Surrogate-model predictions

cubic boron arsenide [F$\bar{4}$3m], P-As pair ($\mathrm{P_{As}}$–$\mathrm{As_{B}}$) / surrogate HSE06 / complex binding energy (isolated defects minus complex) for $\mathrm{As_{B}}^{0}$ + $\mathrm{P_{As}}^{0}$ -> ($\mathrm{As_{B}}$–$\mathrm{P_{As}}$)$^{0}$: 0.56 eV
wurtzite aluminum nitride [P6$_{3}$mc], Co-Zn pair ($\mathrm{Co_{i}}$–$\mathrm{Zn_{Al}}$) / estimated HSE06 / complex binding energy (isolated defects minus complex) for $\mathrm{Zn_{Al}}^{-1}$ + $\mathrm{Co_{i}}^{+2}$ -> ($\mathrm{Zn_{Al}}$–$\mathrm{Co_{i}}$)$^{+1}$: 1.57 eV
baddeleyite-type hafnia, O-Cu pair ($\mathrm{O_{i}}$–$\mathrm{Cu_{Hf}}$) / estimated HSE06 / complex binding energy (isolated defects minus complex) for $\mathrm{Cu_{Hf}}^{0}$ + $\mathrm{O_{i}}^{0}$ -> ($\mathrm{Cu_{Hf}}$–$\mathrm{O_{i}}$)$^{0}$: 1.54 eV
cuprite copper(I) oxide, interstitial vanadium next to a substitutional Hf impurity at the Cu site / estimated HSE06 (remark: shallow levels aren't counted) / (+1/+2) charge transition level above the VBM: 0.68 eV
tetragonal ZrSiO$_{4}$ (zirconium silicate) [I4$_{1}$/amd], Ge-Ca pair ($\mathrm{Ge_{Si}}$–$\mathrm{Ca_{Zr}}$) / ML-HSE06 (remark: shallow levels aren't counted) / (-1/0) charge transition level above the VBM: 0.93 eV
α-aluminum oxide, vacancy-As pair ($\mathrm{V_{O}}$–$\mathrm{As_{Al}}$) / ML-estimated HSE06 (remark: shallow levels aren't counted) / (-3/-2) charge transition level above the VBM: 7.48 eV
hexagonal gallium nitride, Sr-Cd pair ($\mathrm{Sr_{Ga}}$–$\mathrm{Cd_{Ga}}$) / ML-HSE06 / complex binding energy (isolated defects minus complex) for $\mathrm{Cd_{Ga}}^{-1}$ + $\mathrm{Sr_{Ga}}^{0}$ -> ($\mathrm{Cd_{Ga}}$–$\mathrm{Sr_{Ga}}$)$^{-1}$: 0.28 eV
rutile tin dioxide, N-C pair ($\mathrm{N_{O}}$–$\mathrm{C_{O}}$) / surrogate HSE06 (remark: shallow levels aren't counted) / (+1/+3) charge transition level above the VBM: 2.19 eV
HfZrO4 [Pc], Ag on Hf's site next to Y on Hf's site, an ordered alloy / surrogate HSE06 / complex binding energy (isolated defects minus complex) for neutral defects: 0.79 eV
hexagonal boron nitride, $\mathrm{Bi_{i}}$ migration, singly negative / ML-predicted HSE06 / migration barrier: 0.4 eV
fluorite-type calcium fluoride, $\mathrm{V_{Ca}}$-mediated $\mathrm{Y_{Ca}}$ diffusion, singly negative / ML-predicted r²SCAN / migration barrier: 2.82 eV
β-gallium(III) oxide, $\mathrm{As_{i}}$ migration, singly positive / estimated r²SCAN / migration barrier: 0.55 eV
α-quartz germania, interstitial vanadium diffusion, singly positive / ML-estimated r²SCAN / migration barrier: 0.99 eV
silicon-I, H-Fe pair ($\mathrm{H_{i}}$–$\mathrm{Fe_{i}}$) / surrogate HSE06 / complex binding energy (isolated defects minus complex) for n-type limit, E$_{F}$ = E$_{c}$: 1.11 eV
Y2O3 [Ia-3], Cd migration by the interstitial mechanism, bixbyite, charge 0 / ML-r²SCAN / migration barrier: 0.64 eV
zinc-blende ZnSe [F$\bar{4}$3m], Sr-N pair ($\mathrm{Sr_{Zn}}$–$\mathrm{N_{Se}}$) / estimated HSE06 / complex binding energy (isolated defects minus complex) for neutral defects: 0.47 eV